Estimates, from a fitted model

For each compound: ML-estimated electron affinity [electronvolts]; ML-estimated formation enthalpy [eV atom⁻¹]; ML-estimated volume per atom [Å³]
monoclinic AgAsFeS3 [No. 15], 4.2 -0.33 19.9
cubic GaH5CN2I3 [No. 221], 3.4 -0.39 20
CsTlCl2, 1.5 -1.64 35
CrK2Cl5, 3.9 -1.85 26
Dy4SrTeS6, 3.5 -2.27 25
PdAgF5, 6.4 -1.32 14.1
Ag2ZnC4Se4N4, 2.9 0.23 22
ZnP8H6C4S2, 3.3 0.02 16.3
Pt1.86Sn0.14N2, 5.4 0.32 12.5
Li3InN2, 2.6 -0.49 10.1
Mn4MgSi2TeSe8, 3.8 -0.77 24
NaRb2As, 1.5 -0.45 36
GeO, 3.7 -1.41 15.0
GaBN2, 2.3 -0.90 8.8
Bi2K3Se2Br5, 3.2 -1.16 33
Pt4Hg2EuSe6S, 4.6 -0.58 22